Within ML-r2SCAN, TaInGa₂P₂O₁₂ [P3₂21, #154] (at 300 K) is found to have a κL (isotopically pure) of 2.83 W m-1 K-1.
The (010) surface of Pd2Pt3Cu3 [C2/m] was studied in ML-r2SCAN, where its vacuum work function equals 5.12 eV.
Within ML-r2SCAN, KSc₂InS₄ [P2/m, #10] is found to have a r2SCAN high-frequency relative permittivity of 7.11.
Within ML-r2SCAN with HSE06 band edges, the BaSi/ZnO(0001) interface (remark: this method failed a lab check) is found to have a barrier height ΦBn of -0.77 eV.
Within an ML model of an optimally tuned hybrid with spin-orbit coupling, ZnC3O3Cl5H5 [Cc] is found to have a predicted band gap of 7.90 eV.
Li2RhSb [P63/mmc] was studied in ML-r2SCAN, where its formation energy from the elements equals -0.54 eV atom⁻¹.
a P6₄22 TaSi₂(101̄1) contact to P3₂21 SiO₂(101̄0) was studied in ML-r2SCAN+rVV10 with HSE06 band edges (remark: this method failed a lab check), where its barrier height ΦBn equals 3.44 eV.
Si-C-H-B glass (27 at.% C, 25 at.% H and 9 at.% B, balance Si, 1.902 g/cc) was studied in ML-r2SCAN+rVV10 (remark: a learned potential made the glass), where its formation energy E_f equals 0.19 eV atom⁻¹.
The (101) facet of CaNi₂Zn₉ [I4₁/amd, #141] was studied in ML-r2SCAN, where its surface energy per unit area equals 1.22 J m⁻².
Within ML-r2SCAN with HSE06 band edges, the Ti₅Ge₃/AlAs(110) interface (remark: this method failed a lab check) is found to have a barrier height ΦBn of 0.68 eV.
Within an ML model of a dielectric-dependent hybrid + spin-orbit coupling, the β-Al₁.₂₅In₀.₂₅Ga₀.₅O₃–β-Al₁.₂₅Ga₀.₇₅O₃ heterointerface (substrate: β-Al₀.₇₅In₀.₂₅GaO₃(001)) (remark: this method failed a lab check) is found to have a CBM of β-Al₁.₂₅Ga₀.₇₅O₃ relative to β-Al₁.₂₅In₀.₂₅Ga₀.₅O₃ of 0.43 eV.
BaYAgTe₃ [C2/m, #12] was studied in ML-r2SCAN+rVV10, where its formation energy from the elements equals -1.46 eV atom⁻¹.
Within ML-r2SCAN+rVV10, Ge₀.₂₄Te₀.₄₉S₀.₂₇ glass (remark: a learned potential made the glass) is found to have a mass density of 4.55 g/cm^3.
Within ML-r2SCAN+rVV10, Mo(110)/Pt₂Si(101) (ThH2 type) (remark: this method failed a lab check) is found to have a separation work of 3.82 J m⁻².
Within an ML model of a dielectric-dependent hybrid + spin-orbit coupling, the NaTa₀.₂₅Sb₀.₇₅O₃–CaSn₀.₅Ge₀.₅O₃ heterointerface (substrate: Ba₀.₅Sr₀.₅Sn₀.₂₅Ge₀.₇₅O₃(001)) (remark: this method failed a lab check) is found to have a CBM of CaSn₀.₅Ge₀.₅O₃ relative to NaTa₀.₂₅Sb₀.₇₅O₃ of 0.48 eV.
the RuAl/AlGaN₂(101̄0) interface was studied in ML-r2SCAN with HSE06 band edges (remark: this method failed a lab check), where its barrier height ΦBn equals 2.07 eV.
Within ML-HSE06, Ca₂InGaS₅ [Cmc2₁, #36] is found to have a high-frequency dielectric constant of 5.58.
Fe(110)/LaAlO₃(112̄0) (rhombohedral perovskite type) was studied in ML-r2SCAN+rVV10 (remark: this method failed a lab check), where its separation work equals 1.74 J m⁻².
The (211̄) facet of GaIn₄As₅ [C2, #5] was studied in ML-r2SCAN+rVV10, where its surface energy per unit area equals 0.74 J m⁻².
Within ML-r2SCAN, Ti₃RuPd₄ [P4/mmm, #123] is found to have a bare plasma frequency ωpl of 3.65 eV.
The (112̄0) facet of MgCdSeS [P3m1, #156] was studied in ML-r2SCAN+rVV10, where its surface energy per unit area equals 0.54 J m⁻².
β-Al1.5Ga0.5O3/β-Al0.75Ga1.25O3 on β-Al1.25Ga0.75O3(010) was studied in an ML model of a dielectric-dependent hybrid + spin-orbit coupling (remark: this method failed a lab check), where its VBM of β-Al₁.₅Ga₀.₅O₃ relative to β-Al₀.₇₅Ga₁.₂₅O₃ equals -0.16 eV.
Within ML-r2SCAN+rVV10 with HSE06 band edges, monolayer MoSe2 on Mo(100) (remark: this method failed a lab check) is found to have a barrier height ΦBn of 0.75 eV.
the In₀.₅Ga₀.₅As–Al₀.₄₃₇₅Ga₀.₅₆₂₅As heterointerface (substrate: GaAs(001)) was studied in ML-HSE06 + spin-orbit coupling (remark: this method failed a lab check), where its CBM of Al₀.₄₃₇₅Ga₀.₅₆₂₅As relative to In₀.₅Ga₀.₅As equals 0.73 eV.
LiCu₃Zr₂O₆ [P6₃/mcm, #193] was studied in ML-r2SCAN, where its valence-band hole effective mass equals 4.4 m0.
Within ML-r2SCAN, Pt₂SnO₆ [P3̄1m, #162] (temperature: 300) is found to have an average LTC at 300 K excluding isotope scattering, from r2SCAN Boltzmann transport calculations of 42 W m-1 K-1.
Fe(110)/Mg-terminated KMgF₃(001) (cubic perovskite type) was studied in ML-r2SCAN+rVV10 (remark: this method failed a lab check), where its separation work equals 0.62 J m⁻².
Cs₂MgSiS₄ [I4̄, #82] was studied in ML-r2SCAN+rVV10, where its predicted band gap equals 3.88 eV.
amorphous Hf87La8Ta5 oxide was studied in ML-r2SCAN+rVV10 (remark: a learned potential made the glass), where its formation energy E_f equals -3.72 eV atom⁻¹.
Pm-3m ZrRu(110) on Fm-3m CaS(100) was studied in ML-r2SCAN+rVV10 with HSE06 band edges (remark: this method failed a lab check), where its barrier height ΦBn equals 0.36 eV.
Fm3̄m Al(100)/Pm3̄m ScPd₃(100) was studied in ML-r2SCAN+rVV10 (remark: this method failed a lab check), where its ideal work of separation (W_sep) equals 4.64 J m⁻².
Within ML-HSE06, the (011̄2) facet of Mg₃WS₆ [R3̄, #148] (from the bulk band edges) is found to have an E_vac − E_VBM of 6.40 eV.